Surrogate-model predictions

hexagonal InGaO<sub>3</sub>(0001)/trigonal SrMg<sub>2</sub>Bi<sub>2</sub>(10-11)
functional: ML-r2SCAN+rVV10
work per unit area to separate the interface into two free surfaces: 1.3 J m-2

Pm-3m TiIr3(110) on P-31m Ta2N(10-10)
functional: ML-r2SCAN+rVV10
work per unit area to separate the interface into two free surfaces: 4.9 J m-2